Calculated results with some random noise added

1. ferroelectric orthorhombic hafnia, Si-Sr pair (Si_Hf–Sr_Hf): approximate HSE (remark: the host may rearrange around Si_Hf–Sr_Hf(0)) Eb (Si_Hf (q = 0) + Sr_Hf (q = 0) -> (Si_Hf-Sr_Hf) (q = 0), energy cost of separating the pair) 1.25 eV
2. theta-aluminum oxide, Ga-vacancy pair (Ga_Al–v_O): approximate HSE (remark: Ga_Al–v_O(+2) has rearranged away from the named sites) Eb (Ga_Al (q = 0) + v_O (q = +2) -> (Ga_Al-v_O) (q = +2), energy cost of separating the pair) 0.11 eV